ML-HSE06 predicts that KLaHf₂Te₂O₁₂ in Pc has a predicted VBM–CBM gap of 4.53 eV.